Estimates, from a fitted model

For each compound: ML-estimated linear expansion coefficient [10⁻⁶/K]; ML-estimated Debye temperature [K]; ML-estimated formation enthalpy [eV/atom]
Rb2Mn3ZnGe2Se12: 15.4 180 -0.71
MoSe3: 13.9 210 -0.49
SrGa2GeSe6: 11.3 220 -1.0
Yb2Pb2O7: 9.2 360 -2.3
SiBC5Cl2O5: 17.5 250 -1.0
Sr2Eu3Sb4: 15.5 190 -1.2
K0.1Cs0.9F: 33.9 180 -2.9
K3B2BiO6: 23.8 280 -2.2
ScC0.94N0.06: 9.0 700 -0.77
Zr2WSi2O11: 2.6 480 -3.1
Co2Mn2O7: 8.0 540 -1.6
hexagonal Ti2MgN (P63/mmc, no. 194): 8.6 590 -1.0
Ge0.15P0.85: 9.7 330 -0.04
Fe0.52Pd1.48: 13.0 320 -0.15
orthorhombic Sr2PN3 (Cmc21, no. 36): 10.4 430 -1.2
K0.85Li0.15TaGe3O9: 4.6 380 -2.3